# Predictions of a model fitted to DFT for known or invented materials

At the ML-r2SCAN meta-GGA level, TiCu<sub>4</sub>Sn [F-43m] shows an interband ε2 (0.5 eV) of 47.
According to ML-HSE06 + SOC, the AlSb–In<sub>0.6875</sub>Ga<sub>0.3125</sub>As<sub>0.4375</sub>Sb<sub>0.5625</sub> heterointerface grown on GaSb(001) has an estimated first layer's gap of 1.46 eV.